Estimates, from a fitted model

Columns: ML-estimated energy of formation [eV/atom]; ML-estimated shear modulus [GPa]; ML-estimated Young's modulus [GPa]; ML-estimated Debye θ [K]
Br₃Er₃Nd₄O₉: -3.58 41.7 105 300
SrWS4: -1.14 14.6 37.7 208
SnBi3Te5S: -0.25 19.0 47.5 158
NaSiAg₅S₅: -0.47 13.5 36.2 188
Cu₁.₉₂O₀.₉N₀.₀₅₄P₀.₁₂₆: -0.59 19.8 51 237
MgSn(AsO4)2: -1.86 49.7 122 450
BaAl₁.₈₄Sc₀.₁₆O₄: -3.47 43.9 112 442
NBr: 0.23 4.25 11.1 117
InRbBF₇: -2.98 12.5 30.9 234
PdGa₁₂MgO₂₀: -2.20 73 201 535
NdIO: -2.98 23.1 56 203
HBrO₃: -0.25 11.4 28.9 247
Si₃F₂: -1.36 26.9 66 397
Yb₃P₁₄: -0.61 33.5 85 322
Cd₂La: -0.37 21.6 57 181
BaCsF₃: -3.64 16.1 42.0 220
Co₁₀TlY₁₆La: -0.22 20.4 56 222
AuHgCs₃Br₈: -1.18 7.0 18.6 112
Zr3Sc6Sb3P4: -1.37 60 154 358
Cd₂Ca: -0.32 22.3 56 221
C₀.₉B₀.₁: 0.06 314 710 1577
Bi₂TeF₄: -1.93 19.6 49.1 194
TiS₂O₆: -1.90 18.3 46.3 322
Cu₂LaGe₂BrO₇: -1.94 34.7 93 336